A machine-learned model estimated all of the following values to approximate the stated functional; they are not calculations or measurements. Some random noise has been added.

Note on Si containing an extra Cu atom between lattice sites attached to the C2V cluster: interstitial trapping energy (energy before capture minus energy after, neutral charge states throughout) with ML-estimated DFT-HSE06 is 3.6 eV.
Method: ML-estimated DFT-HSE06; property: total binding energy (neutral cluster relative to all its separate neutral parts, positive if bound); structure: a vacancy with two Sn and one C on neighbouring lattice sites in diamond cubic elemental silicon (Fd$\bar{3}$m, no. 227); value: 2.56 eV.
With ML-estimated DFT-HSE06, the Eb (neutral defects, energy released on pairing) for the Cr–Zr complex (Cr_{Ge}–Zrᵢ) in diamond-cubic Ge (Fd3̄m) is about 2.49 eV.
If you need the binding energy (positive if they attract) (between neutral defects) for a substitutional Ru atom next to a substitutional Bi atom in diamond cubic Si (Fd-3m, cubic), ML-estimated DFT-HSE06 gives about 1.80 eV.
Entry for Cu_Si–Al_i in diamond cubic silicon (Fd-3m): ML-estimated DFT-HSE06 binding energy (positive if they attract) (between neutral defects) = 3.0 eV.
